Approximate values from a learned model for real and hypothetical materials.

We ran ML-r²SCAN+rVV10 with HSE06 band edges on ilmenite-type CaSnO3(01-12)/ZnAl2Se4(100) and found that its VBM of CaSnO3 relative to ZnAl2Se4 is -0.07 eV.

When R-3m Ba3P2O8(0001) on F-43m SiC(111)B is calculated with ML-r²SCAN+rVV10 with HSE06 band edges, the VBM of Ba3P2O8 relative to SiC is -3.58 eV.

When Ag2BaSnSe4(001)/SrWO4(001) is calculated with ML-r²SCAN+rVV10 with HSE06 band edges, the VBM of Ag2BaSnSe4 relative to SrWO4 is 3.80 eV.

We ran ML-r²SCAN+rVV10 with HSE06 band edges on Zr2N2S(0001)/AlInN2(110) [wurtzite (10-10)] and found that its VBM of Zr2N2S relative to AlInN2 is 0.98 eV.